Estimates, from a fitted model

Columns: ML-estimated formation enthalpy [eV atom⁻¹]; ML-estimated incompressibility [GPa]; ML-estimated hardness [GPa]; ML-estimated modulus of elasticity [GPa]; ML-estimated highest zone-centre phonon frequency [cm^-1]
Ba3Fe4O9, -2.32 89 4.00 98 744
AgLaO$_{2}$ (C2/c, #15), -2.39 93 3.76 74 575
KNaS2, -1.08 22.1 0.96 29.7 433
Y$_{0.9}$Gd$_{0.1}$H$_{2}$, -0.75 80 3.73 131 1167
Rb$_{4}$SnO$_{5}$, -1.62 37.8 1.79 37.6 648
Na$_{2}$Ca$_{7}$Fe$_{6}$F$_{34}$, -3.30 57 2.91 68 616
SmI$_{2}$, -1.63 19.5 0.89 25.5 142
Si$_{2}$P$_{2}$O, -1.02 45.9 7.7 79 793
Cs$_{3}$BiTe$_{3}$, -0.96 11.1 0.67 15.7 150
Ba$_{6}$Na$_{2}$V$_{2}$Ta$_{2}$O$_{17}$, -3.08 78 5.6 107 887
Mg$_{5}$NiWO$_{9}$, -2.67 157 9.0 214 816
CoFe$_{2}$, -0.08 171 2.82 211 300
Ta3TiFe6Ni5, -0.24 212 8.2 240 342
Ba3Gd8TeO14, -3.53 111 5.9 130 597
Tl2Fe, 0.24 49.1 1.30 45.9 154
BiS$_{4}$, -0.18 24.3 1.20 36.2 472
Fe$_{3}$Ge$_{7}$I$_{25}$, -0.34 13.9 1.00 18.6 255
Sr$_{10}$HfCr$_{3}$N$_{11}$, -1.07 75 5.5 94 828
CrC$_{2}$O$_{3}$, -1.27 33.4 6.2 54 1799
selenium hexafluoride, -1.62 6.9 0.95 10.6 836
NdMgPO (P4/nmm, #129), -2.32 93 7.1 140 450
ErF7Zr, -4.15 49.7 3.56 87 665
HoMg2, -0.11 45.9 2.06 62 242
NbAl$_{0.86}$Cu$_{1.14}$, -0.29 165 9.4 220 401
CaCd, -0.35 35.2 0.83 49.6 142
Zn$_{10}$Ge$_{3}$O$_{16}$, -1.89 124 6.0 113 792
YNi$_{4}$, -0.36 145 4.89 173 295
AgHoF$_{4}$, -3.27 88 2.04 73 442
Ca$_{6}$Cs$_{2}$O$_{19}$Si$_{3}$W$_{2}$, -3.03 86 6.2 114 1089
TeRu, -0.25 131 3.50 145 233
CaCrCl$_{4}$, -2.03 26.0 1.40 30.5 334
Mo$_{7}$C$_{3}$ (Pnma, #62), -0.13 314 13.3 376 669